Estimated by a model fitted to DFT

ML-hybrid DFT (HSE06) run on zinc-blende ZnS, vacancy-nitrogen pair (V_{S}–N_{i}) finished: E_b for p-type limit, E_F = E_v (positive means attraction) = 0.22 eV
ML-estimated hybrid DFT (HSE06) run on HfO2 in Pca21, indium-hydrogen pair (In_{Hf}–H_{i}) finished: E_b for (In_{Hf}-H_{i}) (q = +1) formed from In_{Hf} (q = 0) + H_{i} (q = +1) (positive means attraction) = 0.19 eV